Approximate values from a learned model for possibly hypothetical materials (not first-principles results):

| Compound | Space group | System | Method | Remark | Result |
|---|---|---|---|---|---|
| amorphous HfO₂-WO₃-Na₂O (molar ratio 70.5:25.9:3.6) | - | - | ML-r2SCAN with HSE06's shift | a learned potential made the glass; this method failed a lab check | predicted Tauc-plot optical bandgap 4.20 eV |
| RbNdMo₂WO₁₁ | C2/c | calculated at 300 K | ML-r2SCAN meta-GGA | - | phonon thermal conductivity of the isotopically pure crystal 1.23 W/m·K |
| lanthanum scandate/BiIn₀.₂₅Lu₀.₇₅O₃, (001) orientation, at the in-plane lattice constant of LaScO₃ | - | - | an ML model of a dielectric-dependent hybrid+SOC | this method failed a lab check | conduction band offset of BiIn₀.₂₅Lu₀.₇₅O₃ with respect to LaScO₃ -1.61 eV |
| Cs₃TlMn₂Cl₉ | P3̄m1 | - | ML-HSE06 hybrid DFT | - | predicted band gap 0.00 eV |
| Gd₆Ga₂Sn₃O₁₇ | Cmc2₁ | vanadium-on-gallium substitution | ML-r2SCAN with HSE06 band edges | further charges may be stable | ε(0/-) − Ev 2.62 eV |
| crystalline HfMoC₂ deposited on amorphous alumina | - | - | ML-r2SCAN meta-GGA | a learned potential made the glass | unrelaxed work of adhesion 1.42 J m-2 |
| gold(001)/lithium gallate (010) (β-NaFeO2 structure) interface | - | - | ML-r2SCAN+rVV10 | this method failed a lab check | interfacial work of separation 0.96 J m-2 |
| Ta4Mo3Pd | Pmmm | - | ML-r2SCAN, quasi-harmonic to first order | - | αV/3 at 300 K (r2SCAN) 6.2 10⁻⁶/K |